Machine-learning estimates, not calculations

We ran ML-estimated DFT (r2SCAN) on N migration by the interstitial mechanism in Cu2O (space group Pn-3m) (cuprite, charge +3) and found that its migration barrier is 0.98 eV.
When W migration by the interstitial mechanism in CdTe (space group F-43m) (zinc-blende, charge 0) is calculated with ML-hybrid DFT (HSE06), the migration barrier is 1.01 eV.
When Co_i diffusion in rutile SnO2 (space group P4_2/mnm, no. 136) (singly positive) is calculated with ML-estimated DFT (r2SCAN), the migration barrier is 0.48 eV.
When Na_i diffusion in MgO (singly positive) is calculated with estimated DFT (r2SCAN), the migration barrier is 1.09 eV.
When diffusion of C-site Sr via C vacancies in 3C-SiC (space group F-43m, no. 216) (doubly negative) is calculated with ML-DFT (r2SCAN), the migration barrier is 4.87 eV.
We ran ML-hybrid DFT (HSE06) on Cu_i diffusion in bulk 2H-WSe2 (space group P6_3/mmc, no. 194) (singly positive) and found that its migration barrier is 0.57 eV.
When Be_i diffusion in InP (net charge 0) is calculated with ML-DFT (r2SCAN), the migration barrier is 1.02 eV.
We ran estimated DFT (r2SCAN) on I_i diffusion in rutile TiO2 (space group P4_2/mnm, no. 136) (singly positive) and found that its migration barrier is 1.1 eV.